Estimated by a model fitted to DFT

At the ML-predicted HSE06 level, a C_i interstitial beside a Se_Te substitution in cubic ZnTe shows a binding energy (positive if they attract) (Se_Te(0) + C_i(0) → Se_Te–C_i(0)) of 0.48 eV.

At the estimated HSE06 level, the Ag_Si-Ca_Si complex in β-Si3N4 shows an energy lowering upon pairing, Ag_Si(-3) + Ca_Si(-2) → Ag_Si–Ca_Si(-5) of -2.01 eV.

At the ML-predicted HSE06 level, C substituting for Hf next to Te substituting for O in monoclinic HfO2 shows an energy lowering upon pairing, C_Hf(0) + Te_O(+4) → C_Hf–Te_O(+4) of 4.12 eV.

At the ML-predicted HSE06 level, a single Al atom replacing Hf and one Fe atom in an interstitial position side by side in HfZrO4 in Pc (an ordered alloy) shows a binding energy of the +3 complex of 1.69 eV.

According to ML-predicted HSE06, the Mn_In-Be_i complex in bixbyite In2O3 in Ia-3 has a charge-neutral pair binding energy of 0.34 eV.

According to ML-estimated HSE06, Ge on Ti's site next to interstitial F in rutile TiO2 has a complex binding energy, Ge_Ti(0) + F_i(+1) → Ge_Ti–F_i(+1) of -0.05 eV.

At the estimated HSE06 level, Ga replacing a Ce atom paired with a Ga atom occupying a Ce site in fluorite CeO2 shows a binding energy of the neutral pair of 0.91 eV.

According to surrogate HSE06, interstitial Li adjacent to the N interstitial in 4H-SiC in P63mc has a binding energy of the complex formed via Li_i(+1) + N_i(-1) → Li_i–N_i(0) of 1.93 eV.

At the ML-estimated HSE06 level, a complex of substitutional F on the O sublattice and N in place of one O atom in zincite (ZnO) shows a binding energy (positive if they attract) (between neutral defects) of 1.72 eV.

At the ML-estimated HSE06 level, Hf in place of one In atom next to a Si_As substitution in CuAu-type InGaAs2 (an ordered alloy) shows a binding energy for E_F pinned at the conduction band's bottom of 0.39 eV.

According to ML-HSE06, a Li_Al substitution next to Y on the Al site in α-Al2O3 has a binding energy (positive if they attract) (Fermi level at the conduction band's bottom) of 0.24 eV.

At the surrogate HSE06 level, Ti on the Ga site paired with an extra, interstitial K atom in monoclinic Ga2O3 shows a E_B (neutral) of 0.07 eV.

According to ML-predicted HSE06, one Nb atom in place of a host Cu atom next to interstitial Mn in cuprite Cu2O has a neutral complex dissociation energy of 0.83 eV.

According to estimated HSE06, a complex of the Ag-on-Cd substitution and one Ba atom in place of a host Cd atom at nearest-neighbour separation in zinc-blende CdTe has a stabilization energy of the pair in Ag_Cd(-1) + Ba_Cd(0) → Ag_Cd–Ba_Cd(-1) of 0.05 eV.

At the estimated HSE06 level, the As_Ga-Lu_Ga complex in zinc-blende GaP in F-43m shows a neutral-state association energy of 0.25 eV.

At the ML-predicted HSE06 level, the S_O-C_i pair in quartz-type GeO2 shows a binding energy with the Fermi level at the host's own trapped hole's level of -1.37 eV.

At the ML-estimated HSE06 level, an extra, interstitial Fe atom beside substitutional P on the C sublattice in diamond shows a binding energy (positive if they attract) (Fermi level at the conduction band's bottom) of 2.44 eV.

According to ML-predicted HSE06, a single F interstitial next to K on the Y sublattice in bixbyite Y2O3 has a binding energy (positive if they attract) (K_Y(0) + F_i(0) → K_Y–F_i(0)) of 1.36 eV.

At the estimated HSE06 level, the nearest-neighbour pair of Ga on the Mo sublattice and the Zr_Mo substitutional defect in bulk 2H-MoS2 shows a binding energy of the complex formed via Ga_Mo(0) + Zr_Mo(-2) → Ga_Mo–Zr_Mo(-2) of 0.37 eV.

According to estimated HSE06, a B atom occupying an In site paired with K on the Ga site in crystalline InGaZnO4, with Ga and Zn ordered in rows has a pair binding energy at total charge +1 of 1.49 eV.

At the ML-predicted HSE06 level, interstitial H next to interstitial vanadium (V, which isn't a vacancy) in diamond cubic Si in Fd-3m shows an E_bind for Hᵢ⁰ + vanadiumᵢ⁺ → (Hᵢ–vanadiumᵢ)⁺ (> 0 is attractive) of 1.86 eV.

According to ML-estimated HSE06, the nearest-neighbour configuration of interstitial Ni and the C_Ga substitutional defect in wurtzite GaN has a charge-neutral pair binding energy of 1.54 eV.

At the ML-HSE06 level, N on B's site next to interstitial K in bulk hexagonal BN shows a reaction energy gain for N_B(0) + K_i(+1) → N_B–K_i(+1) of 0.74 eV.

According to estimated HSE06, the Na-on-Si substitution with one N atom in place of a host O atom as its nearest neighbour in α-quartz SiO2 has a binding energy (positive if they attract) (N_O(-1) + Na_Si(-2) → N_O–Na_Si(-3)) of -0.41 eV.